Estimated by a model fitted to DFT

WSe2 (0001)/BaTiSi3O9 (0001) / ML-estimated r²SCAN+rVV10 / work of separation: 0.3 J/m²
Fm-3m HoAs(100) on Fm-3m LaH2(111) / ML-estimated r²SCAN+rVV10 / work of separation: 1.2 J/m²
Ba2ZnSb2 (110)/Ba2ZnBi2 (011) / ML-estimated r²SCAN+rVV10 / work of separation: 1.1 J/m²
TiAlN2 (001) [rock salt (100)]/hexagonal Co (10-10) / ML-estimated r²SCAN+rVV10 / work of separation: 3.4 J/m²
VN (100)/GeSb2Te4 (0001) / ML-estimated r²SCAN+rVV10 (remark: this method failed a lab check: work of separation) / work of separation: 0.6 J/m²
HfRu (100)/Ba2PbO4 (001) / ML-estimated r²SCAN+rVV10 (remark: this method failed a lab check: work of separation) / work of separation: 3.3 J/m²
cubic HfO2 (111)/OsAs2 (010) / ML-estimated r²SCAN+rVV10 / work of separation: 0.8 J/m²
Pnma ZrPtGe(001) on Im-3m Ta(110) / ML-estimated r²SCAN+rVV10 / work of separation: 4.1 J/m²